{"formula": "tetragonal Nb3Li3TeO12", "sg": "#88", "xc": "ML-r2SCAN", "bulk modulus [GPa]": 125}